Estimates, from a fitted model

ML-estimated compression modulus [gigapascals]:
Co3Cs2Se4 | 24.0
NaAl0.95Co0.05Ge2O6 | 119
Na3Si11 | 59
HgMgO3 | 104
Hf6Ce3N11 (P4bm, no. 100) | 180
SiP3 | 65
CaGdO3 | 114
Ba0.05Sr0.95Dy2Al2O7 | 180
GaZnF5 | 66
Al0.71Fe0.29O2H | 131
Ta0.73W0.27B | 322
Ir3Gd | 200
Ir0.1Os0.9 | 398
HfVFe | 156
Bi2Zn2Sr | 44.5
AlVTe4 | 26.1
KCd4As12 | 35.7
Mn2TaO7P | 118
Mg5O9 | 149
Nd2Si4N6C | 154
GaBaAs3O10 | 65
Ba0.21Cu0.79SnO3 | 189
Rh3Mn | 215
rhodium monohydride | 224
nickel(II) bromate | 32.0
SrLi3PCO7 | 63
F2 | 4.01
NiYAs | 104
Cu2GaFe | 131
Fe3AsW2N5 | 211
Na4Fe4BiB3O14 | 96
MnNbB | 243